Estimates for ideal, clean interfaces

* tetragonal MoO2(100) on K(111): ML-predicted r²SCAN+rVV10 interfacial work of separation 1.49 J/m^2
* Si(100) on InI(010): ML-predicted r²SCAN+rVV10 interfacial work of separation 0.76 J/m^2
* SmRh(110) on Mo5Si3(110): ML-predicted r²SCAN+rVV10 interfacial work of separation 3.46 J/m^2
* Sr(001) on a B-terminated TiB2(0001) substrate: ML-predicted r²SCAN+rVV10 (remark: this method has passed no lab check, and failed one on pairs that react) interfacial work of separation 3.01 J/m^2
* CdF2(111) on Na3P(10-10): ML-predicted r²SCAN+rVV10 interfacial work of separation 0.92 J/m^2
* ZnO2H2(101) on ferroelectric orthorhombic HfO2(100): ML-predicted r²SCAN+rVV10 interfacial work of separation 1.4 J/m^2
* KLaTe2(11-20) on PbSe(111): ML-predicted r²SCAN+rVV10 interfacial work of separation 0.49 J/m^2
* Pd4S(110) on NdHg(110): ML-predicted r²SCAN+rVV10 interfacial work of separation 3.26 J/m^2
* I4/m Ga2Te5(100) on F-43m GaAs(111)A: ML-predicted r²SCAN+rVV10 interfacial work of separation 0.73 J/m^2
* PtIn2(110) on RbO(011): ML-predicted r²SCAN+rVV10 (remark: this method failed a lab check: work of separation) interfacial work of separation 0.48 J/m^2
* cubic La(100) on Zr2Si(101): ML-predicted r²SCAN+rVV10 interfacial work of separation 2.37 J/m^2
* Pm-3m LaPd3(110) on I-42m Cu2ZnSiTe4(103): ML-predicted r²SCAN+rVV10 (remark: this method failed a lab check: work of separation) interfacial work of separation 1.93 J/m^2